Compound & Symmetry & Theory & B0 [GPa] \\
\hline
Sr4CoGe2Te4 & No. 43 & ML-r²SCAN & 34.4 \\